Task: estimate the ML-r2SCAN+U shifted to the HSE06 gap result for orthorhombic CrO₆SbZr (No. 44).
Answer: long-wavelength limit of the optical refractive index n∞ 2.0